Estimates from a network trained on simulations for known or invented materials:

* amorphous SiO2/HfO2 with an oxide layer of 50% Rb and 50% U, at 3.6×10¹⁴ cations/cm²: ML-r²SCAN (remark: a learned potential made the glass; this method failed a lab check; the HfO2 is largely crystalline) threshold-voltage change (ΔV$_{TH}$) -0.867 V
* HgAuSb$_2$ (space group P$\bar{3}$m1, no. 164), (10$\bar{1}$0) slab: ML-RPBE N adsorption energy (RPBE) 1.98 eV
* Y$_3$Cu$_2$Ag (space group P4/mmm, no. 123): ML-r²SCAN ΔE$_f$ -0.25 eV per atom
* BaO-terminated BaZrO$_3$(001)/TiN(001) interface: ML-r2SCAN+rVV10 with HSE06 band edges E$_c$ − E$_F$ at the interface 0.61 eV